Surrogate-model predictions (not calculations)

According to ML-r²SCANh, Mg9Lu2Ca3Li6Si3N16 in I41/a (remark: without LO-TO splitting) has a top zone-centre optical mode of 877 cm-1.
According to ML-r²SCAN+rVV10, arsenic oxide trifluoride in Pc (remark: without LO-TO splitting) has a top zone-centre optical mode of 953 cm-1.
According to ML-HSE, LiLuO2 in R-3m (remark: without LO-TO splitting) has a top zone-centre optical mode of 559 cm-1.
According to ML-r²SCAN+rVV10, Rb4CaMgPa2Se8 in Fmm2 (remark: without LO-TO splitting) has a top zone-centre optical mode of 255 cm-1.
At the ML-r²SCAN level, thallium(I) metaborate in Pbam (remark: without LO-TO splitting) shows a top zone-centre optical mode of 1478 cm-1.
According to ML-r²SCAN, Hg18Sn2Ge4O21 in C2/m (remark: without LO-TO splitting) has a top zone-centre optical mode of 791 cm-1.
At the ML-r²SCAN level, Ba7AlB6O18 in R-3 (remark: without LO-TO splitting) shows a top zone-centre optical mode of 1255 cm-1.
At the ML-r²SCAN level, AcAgO2 in I41/amd (remark: without LO-TO splitting) shows a top zone-centre optical mode of 473 cm-1.
At the ML-r²SCAN level, AlTi2N in P63/mmc (remark: without LO-TO splitting) shows a top zone-centre optical mode of 612 cm-1.
According to ML-r²SCAN+rVV10, Rb2WS4 in Pnma (remark: without LO-TO splitting) has a top zone-centre optical mode of 502 cm-1.
According to ML-r²SCAN, KAsB2O6 in Cc (remark: without LO-TO splitting) has a top zone-centre optical mode of 1456 cm-1.
According to ML-r²SCAN, WMo7Sr16O40 in P-31c (remark: without LO-TO splitting) has a top zone-centre optical mode of 868 cm-1.
According to ML-r²SCAN+rVV10, CaZr4S8 in C2/m (remark: without LO-TO splitting) has a top zone-centre optical mode of 349 cm-1.
According to ML-r²SCAN, La5Se5S2 in C2/m (remark: without LO-TO splitting) has a top zone-centre optical mode of 252 cm-1.
According to ML-r²SCAN, HgBiF5 in Pm (remark: without LO-TO splitting) has a top zone-centre optical mode of 468 cm-1.
At the ML-r²SCAN level, Al2MgLa3CaNaSe10 in Fdd2 (remark: without LO-TO splitting) shows a top zone-centre optical mode of 388 cm-1.
At the ML-r²SCAN level, Ca3Ga3Ge2NbO14 in P321 (remark: without LO-TO splitting) shows a top zone-centre optical mode of 846 cm-1.
According to ML-r²SCAN+U, FeGa2As3S12 in C2 (remark: without LO-TO splitting) has a top zone-centre optical mode of 431 cm-1.
According to ML-r²SCAN, strontium orthogermanate in P21/c (remark: without LO-TO splitting) has a top zone-centre optical mode of 799 cm-1.
According to ML-r²SCAN, CuScS2 in I-42d (remark: without LO-TO splitting) has a top zone-centre optical mode of 368 cm-1.
At the ML-r²SCAN level, Ga3Ti in Pm-3m (remark: without LO-TO splitting) shows a top zone-centre optical mode of 235 cm-1.
At the ML-r²SCAN level, Pd3HfB in Pm-3m (remark: without LO-TO splitting) shows a top zone-centre optical mode of 546 cm-1.
At the ML-r²SCAN level, YTiAsO2 in Cmcm (remark: without LO-TO splitting) shows a top zone-centre optical mode of 623 cm-1.
According to ML-r²SCAN, MgTlF5 in C2/c (remark: without LO-TO splitting) has a top zone-centre optical mode of 563 cm-1.
At the ML-r²SCAN level, ReNa2O3 in P63/mcm (remark: without LO-TO splitting) shows a top zone-centre optical mode of 868 cm-1.
At the ML-r²SCAN level, AuMn3 in Fm-3m (remark: without LO-TO splitting) shows a top zone-centre optical mode of 210 cm-1.
At the ML-r²SCAN+rVV10 level, Y2B2Sb2PtSe12 in C2/m (remark: without LO-TO splitting) shows a top zone-centre optical mode of 760 cm-1.
According to ML-r²SCAN, Ca9Ge5 in P63/m (remark: without LO-TO splitting) has a top zone-centre optical mode of 236 cm-1.
According to ML-r²SCAN, InCa2YSr2O7 in Ima2 (remark: without LO-TO splitting) has a top zone-centre optical mode of 634 cm-1.
According to ML-r²SCAN, lithium scandium oxide in P63/mmc (remark: without LO-TO splitting) has a top zone-centre optical mode of 642 cm-1.
At the ML-HSE level, CaAlTaO5 in P2 (remark: without LO-TO splitting) shows a top zone-centre optical mode of 932 cm-1.
At the ML-PBE0 level, Hf2BaO5 in Fddd (remark: without LO-TO splitting) shows a top zone-centre optical mode of 808 cm-1.